Machine-learning estimates, not calculations

ThIr5 (10-10) deposited on PdSi (111)
functional: surrogate r2SCAN+rVV10
work of separation: 4.42 J/m²